Neural-network predictions for real and hypothetical materials (not simulated directly).

When ZnHfSnS3 (Pmma) is calculated with ML-r²SCAN+rVV10, the VLT (10 nm film) is 56.0 %.
We ran ML-r²SCAN+rVV10 on amorphous In45Ga24Zn18Sn13 oxide (remark: a learned potential made the glass) and found that its average cation CN is 5.19.
When hexagonal La(0001)/AlN(112̄0) is calculated with ML-r²SCAN+rVV10 with HSE06 band edges (remark: this method failed a lab check), the p-type barrier height is 3.23 eV.
We ran ML-r2SCAN on tetragonal HfLa₂Au₅ (I4/mmm) and found that its bulk modulus is 99 GPa.
We ran ML-r2SCAN on rhombohedral CsLiAl₂H₈ (R3̄) and found that its n-type DOS effective mass is 1.38 m₀.
We ran ML-r2SCAN on tetragonal PrNiSb₅ (P4/mmm) and found that its ρλ figure of merit along the worst transport axis is 17.7 ×10⁻¹⁶ Ω m².
We ran ML-r2SCAN on orthorhombic ZnInAlF₆ (Imma) and found that its E_CB2 − E_CB1 is 0.40 eV.
When tetragonal Mg₄Pa₅Nb₅Bi₄O₄ (I4/mmm) is calculated with ML-r2SCAN, the Poisson's ratio is 0.292.